# A fitted model's guesses for real and hypothetical materials

Formula  Symmetry  System  Functional  Remark  Result
MnPd2(PO4)2  Fddd  -  ML-DFT-r2SCAN  -  hole mass 4.2 m_e
Na2Cd3(P2O7)2  P-1  neutral O vacancy, O-rich  ML-r2SCAN+U  -  defect formation energy 4.45 eV
LiNbO2·H2O  P2_1/c  -  ML-r2SCAN+rVV10  -  mean electron mass 1.91 electron masses
Ti3W on amorphous HfO2 with 2 O/nm² between them  -  -  ML-DFT-r2SCAN  a learned potential made the glass; this method failed a lab check  effective work function 3.64 eV
C6H8As2O6  C2/c  -  ML-r2SCAN+rVV10  -  energy of formation -0.59 eV per atom
Hf2As2PdSe  Imm2  (010) surface  ML-DFT-r2SCAN  -  work function 4.65 eV
Sn11Te3As7Se8  I-4m2  -  ML-DFT-HSE06  -  estimated band gap 0.00 eV
ScHfPt6  Fm-3m  -  ML-DFT-r2SCAN  -  energy of formation -1.14 eV per atom
CeBiNSe2  P4/nmm  (102) surface, from the bulk band edges  ML-DFT-HSE06  -  ionization potential 5.09 eV
Cu2CdSnTeS3  Cm  -  ML-DFT-r2SCAN  -  estimated band gap 0.20 eV
CsSc2F7  Cmmm  -  ML-DFT-HSE06  -  estimated band gap 8.09 eV
a-Ge0.42Ti0.31Ta0.27O2.135  -  -  ML-r2SCAN+rVV10  a learned potential made the glass  density 4.95 g/cm³
Ni4GaSn  Pmc21  -  ML-DFT-r2SCAN  -  estimated band gap 0.00 eV
Im-3m Nb(110) on Ia-3 Dy2O3(110)  -  -  ML-r2SCAN+rVV10 with HSE06 band edges  this method failed a lab check; 4f levels left out  electron barrier 1.24 eV
Mo  Fm-3m  dilute La solute  ML-DFT-r2SCAN  -  heat of solution from its element 3.44 eV
MnCrVO6 (manganese chromium vanadium oxide)  P-1  (101) surface, from the bulk band edges  ML-DFT-HSE06  -  ionization potential 7.98 eV
Tl impurity in Mo at T = 600 K  -  -  ML-DFT-r2SCAN  -  free energy of segregation to grain boundaries -1.36 eV
ErTaO4 (erbium tantalum oxide)  I4_1/a  -  ML-DFT-r2SCAN  -  energy of formation -3.59 eV per atom
WB(001) (I4_1/amd) on a Sr3SiO(010) (Pnma) substrate  -  -  ML-r2SCAN+rVV10 with HSE06 band edges  this method failed a lab check  electron barrier 0.90 eV
a-Al0.6Hf0.25Si0.15O1.7  -  -  ML-r2SCAN+rVV10  a learned potential made the glass  Young's modulus 138 GPa
Ir  Fm-3m  dilute Si solute  ML-DFT-r2SCAN  -  heat of solution from its element -0.43 eV
BaY2Mg9AlZn2  R3m  -  ML-DFT-r2SCAN  -  shear modulus 29.1 GPa
PbSnV2O8  C2/m  Sn vacancy  ML-r2SCAN with HSE06 band edges  further charges may be stable  transition level above valence band (+1/0) 1.06 eV
Li2Se(110) (Fm-3m)/GeSb2Te4(0001) (R-3m) interface  -  -  ML-r2SCAN+rVV10 with HSE06 band edges  -  valence offset (film less substrate) -0.99 eV